Estimates from a network trained on simulations for possibly hypothetical materials (not first-principles results)

NbVNi<sub>4</sub>B<sub>4</sub> (#139) by ML-r2SCAN => shear modulus 166 GPa
CuHgI3 (P21/m) by ML-r2SCAN+D4 => shear modulus 6.5 GPa